# Surrogate-model predictions for materials that may not exist

Pm-3m LaCd(111) on Cmc21 BaZnF4(010) | ML-r²SCAN+rVV10 with HSE06 band edges (remark: this method failed a lab check) | electron Schottky barrier 0.44 eV
P63/mmc Co(0001) on I-42d CuAlS2(110) | ML-r²SCAN+rVV10 with HSE06 band edges (remark: this method failed a lab check) | electron Schottky barrier 1.37 eV
cubic Ca(111)/cubic BaO(100) Schottky contact, fit 2 | ML-r²SCAN+rVV10 with HSE06 band edges (remark: this method failed a lab check) | electron Schottky barrier 0.04 eV
B2 NdCd(100)/monoclinic SrBi2O4(100) Schottky contact | ML-r²SCAN+rVV10 with HSE06 band edges (remark: this method failed a lab check; 4f levels left out) | electron Schottky barrier 0.20 eV